# Machine-learning estimates for real and hypothetical materials (not simulated directly)

When Ca(HSeO4)2·H2O (P21/c) is calculated with ML-DFT-r2SCAN, the modulus of rigidity is 18 GPa.
We ran ML-DFT-r2SCAN on paired Ta-on-C and C-on-Ta antisites in MgTa4C5 (I4/m) (charge: 0) and found that its defect formation energy E_form of a closely spaced antisite pair is 10.5 eV.
We ran ML-r2SCAN+rVV10 on indium tungsten gallium oxide glass (W/(In+W+Ga) = 0.25, Ga/(In+W+Ga) = 0.04) (remark: a learned potential made the glass) and found that its energy of formation from the elements is -2.0 eV atom⁻¹.
We ran ML-r2SCAN+rVV10 on Zn3WO6 (R-3) and found that its enthalpy of formation is -1.9 eV atom⁻¹.
When Ca15Ti2Zn3Cu15 (P63mc) is calculated with ML-DFT-r2SCAN, the modulus of rigidity is 20 GPa.
We ran ML-DFT-r2SCAN on Ca3Y9Ga3Ag9Ge8 (R-3m) and found that its bulk modulus B_0 is 74 GPa.
We ran ML-DFT-r2SCAN on TmMo2C3 (P63/mmc) and found that its enthalpy of formation is -0.3 eV atom⁻¹.
We ran ML-DFT-r2SCAN on Y6Mg6Cu2Au (Pmmn) and found that its enthalpy of formation is -0.2 eV atom⁻¹.
We ran ML-DFT-r2SCAN on MgZr2Rh2 (P4/mbm) and found that its modulus of rigidity is 36 GPa.
We ran ML-DFT-r2SCAN on Ca2ZnGe2O7 (P-421m) and found that its modulus of rigidity is 30 GPa.
We ran ML-r2SCAN+rVV10 on Tl2Si2S5 (C2/c) (temperature: 300) and found that its average lattice thermal conductivity κ_L at 300 K without isotope scattering (Boltzmann transport equation, r2SCAN) is 0.5 W/m·K.
We ran ML-DFT-HSE06 on Sr3Cu2Cd2As4 (P-3m1) and found that its predicted band-gap energy is 0.7 eV.
When the amorphous HfO2/crystalline Sc3Hf interface, with 4.5 interfacial O atoms per nm² is calculated with ML-DFT-r2SCAN (remark: a learned potential made the glass; this method failed a lab check), the effective work function (EWF) is 3.4 eV.
When SnCdTeS(11-20) surface (R3m) is calculated with ML-r2SCAN+rVV10, the γ_surf is 0.4 J m-2.
We ran ML-r2SCAN+rVV10 with HSE06 band edges on Pnma PtSi(011) on Pm-3m RbCaF3(100) (remark: this method failed a lab check) and found that its Φ_Bn is 2.8 eV.
We ran ML-r2SCAN+rVV10 on La2HfO4H2 (P-3m1) and found that its predicted band-gap energy is 3.5 eV.